Estimates only: a machine-learned model predicted what each named method would give, and no value below is a calculation or measurement. Some random noise has been added.

Evaluating the energy of segregation (dopant at the optimal interface site minus dopant in the semiconductor) for one titanium atom in an interstitial position at the plane of contact between Ga and Si(111) (remark: an idealized interface) with ML-predicted DFT (r2SCAN) gives -2.61 eV.
Estimated segregation energy per atom (most stable interface position minus a position inside the semiconductor) for phosphorus at a site normally held by Ge in the interfacial region of Yb3Si5/Ge(001) (remark: an idealized interface) (ML-predicted DFT (r2SCAN)): -0.60 eV.
Method: ML-predicted DFT (r2SCAN); property: dopant segregation energy (positive if the dopant prefers the semiconductor interior to every interface site); structure: Au2Ga on Ge(001) with the oxygen interstitial at the interface (remark: an idealized interface); value: -0.8 eV.
Note on an interstitial nickel atom at the junction of Hf3Ge2 (U3Si2 type) and Ge(110) (remark: an idealized interface): dopant segregation energy (positive if the dopant prefers the semiconductor interior to every interface site) with ML-predicted DFT (r2SCAN) is -1.6 eV.
With ML-predicted DFT (r2SCAN), the segregation energy per dopant atom for an interface between Re and SiGe(110) containing boron occupying one Si site (remark: an idealized interface) is about -0.9 eV.
At the ML-predicted DFT (r2SCAN) level, the minimum segregation energy (interface minus semiconductor interior, at the most favourable site) for a single vanadium interstitial at the interface of SiGe(001) with an overlayer of LaSe (remark: an idealized interface) is -2.1 eV.
In the case of interstitial hafnium located at the Ge(110)/NbSi2 boundary (remark: an idealized interface), the bulk-to-interface segregation energy from ML-predicted DFT (r2SCAN) is about -3.7 eV.
Next is the Hf_i defect placed at the Hf5Ge3 (Mn5Si3 type)-on-Ge(111) interface (remark: an idealized interface), where ML-predicted DFT (r2SCAN) puts the segregation energy (best interface site versus semiconductor bulk, negative values favour pile-up) at about -2.98 eV.
The ML-predicted DFT (r2SCAN) result for the best-site segregation energy of an interstitial scandium atom at the junction of a-Zr0.6Tm0.4O1.54N0.17 and Si(001) (remark: an idealized interface; a learned potential made the glass) is -8.36 eV.
What does ML-predicted DFT (r2SCAN) give for the minimum segregation energy (interface minus semiconductor interior, at the most favourable site) of a substitutional aluminum atom at the junction of TiAl2 and Si(111) (remark: an idealized interface)? -1.87 eV.
The entry for substitutional carbon at the junction of RhGe and Si(001) (remark: an idealized interface) records the ML-predicted DFT (r2SCAN) interfacial dopant segregation energy as about -0.4 eV.
For the solute segregation energy (energy with the dopant at its preferred interface site less that with it in the semiconductor) of indium occupying one Si site at the interface of Si(110) with an overlayer of GdSi2 (ThSi2 type) (remark: an idealized interface), ML-predicted DFT (r2SCAN) yields about -1.60 eV.
If you need the best-site segregation energy for substitutional magnesium on the Ge site where Cr meets Ge(001) (remark: an idealized interface), ML-predicted DFT (r2SCAN) gives -2.0 eV.
We consider nitrogen on a host lattice site at the plane of contact between YCu2 (relaxed from COD 2310298) and Si(111) (remark: an idealized interface), for which the ML-predicted DFT (r2SCAN) segregation energy (final minus initial energy as the dopant leaves the semiconductor interior for the best interface site) is about -2.4 eV.
Based on ML-predicted DFT (r2SCAN), the best-site segregation energy for the beryllium-on-Si substitution at the buried interface of ScCu-covered Si(001) (remark: an idealized interface) is estimated at -2.3 eV.
